Learned estimates of DFT results for real and hypothetical materials (not simulated directly).

When AtZnGaS$_{3}$ (space group C222$_{1}$, No. 20) is calculated with ML-r2SCAN, the bulk modulus is 28.8 GPa.
We ran ML-r2SCAN on CaSc2Ga9 (space group P4/mmm) and found that its estimated band gap is 0.00 eV.
When Ni$_{6}$Mn$_{9}$GeTe$_{14}$ (space group C222$_{1}$, No. 20) is calculated with ML-r²SCAN, quasi-harmonic to first order, the mean linear thermal expansion at 300 K by r2SCAN is 11.6 10⁻⁶/K.
When a-Si$_{0.07}$Sb$_{0.25}$S$_{0.68}$ is calculated with ML-r²SCAN+D3 (remark: a learned potential made the glass), the formation energy is -0.25 eV/atom.
We ran ML-HSE06 on a learned potential's paths on vacancy-mediated rhenium self-diffusion in Re$_{4}$MoCa$_{3}$O$_{20}$ (space group Cc, No. 9) (ion charge: 2, path: the easiest) and found that its migration barrier is 1.94 eV.
We ran ML-r²SCAN+rVV10 with HSE06 band edges on P63/mmc Zn(10-10) on 4H SiC(10-10) (remark: this method failed a lab check) and found that its electron barrier is 1.79 eV.
When Ni$_{3}$ZnMgBa$_{3}$ (space group P-62m, No. 189) is calculated with ML-r2SCAN, the bulk modulus is 28.9 GPa.
When Zr$_{2}$ScCsSe$_{6}$ (space group R-3, No. 148) is calculated with ML-r²SCAN+rVV10, the estimated band gap is 1.41 eV.